gallium tantalate (C2/m, #12), (001) face | ML-r2SCAN | energy of occupied surface states above the valence band maximum 0.297 eV
InO₆OsSr₂ (P2₁/c, #14), (001) face | ML-r2SCAN | energy of occupied surface states above the valence band maximum 0.173 eV
MgO₆Sr₂Te (C2/m, #12), (001) face | ML-r2SCAN | energy of occupied surface states above the valence band maximum 0.188 eV
Co₂CsO₆Ta (Pmn2₁, #31), (110) face | ML-r2SCAN | energy of occupied surface states above the valence band maximum 0.383 eV
minrecordite C₂CaO₆Zn, (011̄2) face | ML-r2SCAN | energy of occupied surface states above the valence band maximum 0.320 eV
CaO₇SrV₂ (Pnma, #62), (100) face | ML-r2SCAN | energy of occupied surface states above the valence band maximum 0.79 eV
indium phosphite (P6₃/m, #176), (213̄0) face | ML-r2SCAN | energy of occupied surface states above the valence band maximum 0.62 eV
O₆SeSrZr (P312, #149), (0001) face | ML-r2SCAN+U | energy of occupied surface states above the valence band maximum 0.184 eV
lithium thioantimonite (Pna2₁, #33), (100) face | ML-r2SCAN | energy of occupied surface states above the valence band maximum 0.229 eV
AuLuO₃ (Pnma, #62), (100) face | ML-r2SCAN | energy of occupied surface states above the valence band maximum 0.268 eV
TlCo2O4 (I41/a), (110) surface | ML-r2SCAN+U | energy of occupied surface states above the valence band maximum 0.185 eV
Ba₂O₆TaW (Fm3̄m, #225), (110) face | ML-r2SCAN+U | energy of occupied surface states above the valence band maximum 0.324 eV